Source of all values: a machine-learned model estimating the named method's output, not calculations or measurements. Some random noise has been added.

For a system consisting of Pt3Sn(111)/AlF3(01-12) (rhombohedral trifluoride structure) with an amount of B equivalent to 0.80 ML between film and substrate (remark: not checked against measurements), the ML-estimated r2SCAN separation energy per unit area (after relaxation, impurity kept on the side that minimizes the energy) is about 0.20 J/m2.
We report the ML-estimated r2SCAN relaxed separation work for Pd(111) in contact with rock salt-type TiN(110) across an interface containing O at 13.6 atoms per nm² (remark: not checked against measurements) as 0.60 J/m².
The predicted interfacial work of separation (both surfaces relaxed, impurity retained by the one that binds it more strongly) for RuAl(110) on TaB(111) (CrB structure) with B at 6.9 atoms per nm² where the two meet (remark: not checked against measurements), using ML-estimated r2SCAN, is 4.2 J/m².
When Nb(110) in contact with TiAl-ended Ti3AlN(111) (antiperovskite structure) across an interface containing H at 4.0 atoms per nm² (remark: not checked against measurements) is treated with ML-estimated r2SCAN, the work of adhesion (energy per area to part the interface into relaxed surfaces, leaving the impurity where the energy is lower) is about 3.44 J/m².
